Estimates from a network trained on simulations for known or invented materials.

Be$_{0.5}$Lu$_{0.5}$O$_{0.76}$N$_{0.33}$/4H-SiC heterojunction / ML-r2SCAN with hybrid band edges (remark: a learned potential made the glass; this method failed a lab check) / electron barrier: 0.4 eV
Sr$_3$PbCl$_8$(111) surface (#139) / ML-r²SCAN / surface energy: 0.2 J/m2
RbTlY$_2$S$_4$ (#187) / ML-HSE / estimated band gap: 2.7 eV
Zr4Al3 (P6/mmm) / ML-r²SCAN / bulk modulus: 115 GPa
Co$_2$Ni$_2$Ge(0001) surface (#166) / ML-r²SCAN / work function: 4.6 eV
Ca3AcAlSiS8 (Pc) / ML-HSE / estimated band gap: 3.9 eV
Ca2FeAu7As3 (I-4m2) / ML-r²SCAN / shear modulus: 22 GPa
CaNiPt$_4$ (#65) / ML-r²SCAN / plasma frequency: 4.7 eV